Surrogate-model predictions

The Fe_Ge-Co_i complex in α-quartz GeO2 (P3121) was studied in ML-HSE06, where its binding energy (positive if they attract) (Fermi level at the host's own trapped hole's level) equals -0.78 eV. The nearest-neighbour configuration of Se on the O sublattice and a single O vacancy in alpha-Al2O3 was studied in ML-HSE06, where its fixed-charge binding energy for Se_O(+1) + v_O(+2) → Se_O–v_O(+3) equals 0.29 eV. Within estimated HSE06, one Sb atom in place of a host Al atom adjacent to Ti substituting for Al in w-AlN (remark: shallow levels aren't counted) is found to have a thermodynamic charge transition level (+1/0) from the valence band of 3.57 eV. The Nb_Hf-W_Hf pair in monoclinic HfO2 (P21/c) was studied in ML-estimated HSE06 (remark: shallow levels aren't counted), where its ε(+3/+2) referenced to the valence band edge equals 2.67 eV. A vacancy of O next to interstitial F in α-quartz SiO2 was studied in estimated HSE06 (remark: shallow levels aren't counted), where its thermodynamic +1/-1 level above the valence band equals 4.61 eV. Within estimated HSE06, a vacancy of Ga next to interstitial Cu in β-Ga2O3 is found to have a complex binding energy, v_Ga(-3) + Cu_i(+1) → v_Ga–Cu_i(-2) of 2.91 eV. Within ML-HSE06, a Ta atom occupying a La site next to a missing La atom in A-type La2O3 (remark: shallow levels aren't counted) is found to have a ε(+1/-1) referenced to the valence band edge of 1.45 eV. Within ML-HSE06, Ga on Zr's site next to interstitial Co in monoclinic ZrO2 (remark: shallow levels aren't counted) is found to have a +1/0 charge-state transition energy above the VBM of 2.99 eV. Migration of interstitial Pd in CaF2 (Fm-3m) (fluorite-type, charge +2) was studied in ML-HSE06, where its long-range migration barrier equals 1.97 eV. S substituting C and migrating via a C vacancy in the +1 charge state in 3C-SiC was studied in ML-predicted r2SCAN, where its migration enthalpy equals 4.8 eV. The nearest-neighbour configuration of Mo at a site normally held by Y and substitutional F on the O site in C-type Y2O3 was studied in ML-HSE06, where its binding energy (positive if they attract) (F_O(-1) + Mo_Y(-2) → F_O–Mo_Y(-3)) equals 0.52 eV. Cd substituting Ga and migrating via a Ga vacancy carrying total charge +2 in zinc-blende GaSb was studied in ML-r2SCAN, where its migration barrier equals 1.64 eV. Within estimated HSE06, C replacing a N atom paired with substitutional Li on the B sublattice in bulk hexagonal BN (remark: shallow levels aren't counted) is found to have a transition level above valence band (-1/-2) of 3.63 eV. A complex of Li occupying one Ti site and a vacancy on the Ti sublattice at nearest-neighbour separation in tetragonal SrTiO3 was studied in ML-HSE06, where its neutral binding energy equals 0.74 eV. Mg occupying one Be site and the Ti_Be substitutional defect on neighbouring sites in alpha-BeO was studied in ML-HSE06, where its complex binding energy with E_F at the valence band's top equals -0.32 eV. Fe replacing a Ti atom paired with a Zn atom occupying a Ti site in anatase TiO2 (I41/amd) was studied in ML-HSE06, where its binding energy (positive if they attract) (between neutral defects) equals 0.48 eV. Within surrogate r2SCAN, K interstitial, q = +1 in SnO (P4/nmm) (tetragonal) is found to have a migration barrier of 0.58 eV. Within ML-predicted HSE06, palladium in place of one silicon atom paired with an extra, interstitial sodium atom in silicon is found to have a binding energy (positive if they attract) (Pd_Si(-1) + Na_i(+1) → Pd_Si–Na_i(0)) of 0.57 eV. Within ML-estimated HSE06, the Ge_C-Be_i complex in C (Fd-3m) is found to have a binding energy associated with Ge_C(0) + Be_i(+1) → Ge_C–Be_i(+1) of -0.12 eV. Within ML-estimated HSE06, a complex of hafnium on the gallium site and a K_i interstitial in wurtzite GaN is found to have an energy gain upon Hf_Ga(+1) + K_i(+1) → Hf_Ga–K_i(+2) of -0.35 eV. Interstitial N beside substitutional Li on the Cu sublattice in Cu2O (Pn-3m) was studied in ML-predicted HSE06, where its binding energy (attraction positive) for Li_Cu(0) + N_i(-1) → Li_Cu–N_i(-1) equals 0.48 eV. One C atom in place of a host Zn atom in the first coordination shell of a single Sn atom replacing Zn in wurtzite ZnO (P63mc) was studied in ML-predicted HSE06 (remark: shallow levels aren't counted), where its position of the +1/0 level above the VBM equals 2.32 eV. Within estimated HSE06, the Ag_Si-Ge_Si pair in orthorhombic Si2N2O is found to have a binding energy when E_F lies at the conduction band's bottom of -2.02 eV. Within surrogate HSE06, a Zn atom at an interstitial site beside substitutional Ba on the Zn sublattice in zinc-blende ZnSe (remark: shallow levels aren't counted) is found to have a transition level for +2/0 relative to the VBM of 2.08 eV. Within ML-predicted HSE06, Mg on the La site paired with a Ti atom occupying a La site in rhombohedral perovskite LaAlO3 (remark: shallow levels aren't counted) is found to have a transition level above valence band (+1/0) of 0.37 eV. The Ca_N-V_N pair in TiN (rock-salt) was studied in surrogate r2SCAN, where its migration barrier equals 3.49 eV. Interstitial As [-1] in In2O3 (bixbyite) was studied in surrogate r2SCAN, where its migration barrier equals 1.39 eV. A complex of Nb in place of one Ge atom and Sn on the Ge site in zinc-blende SiGe (F-43m) (an ordered alloy) was studied in ML-HSE06, where its binding energy (positive if they attract) (between neutral defects) equals 0.06 eV. Within ML-HSE06, substitutional P on the N site paired with B at a site normally held by Si at nearest-neighbour distance in β-Si3N4 is found to have a binding energy (positive if they attract) (B_Si(0) + P_N(+2) + h⁺ → B_Si–P_N(+3)) of 2.99 eV.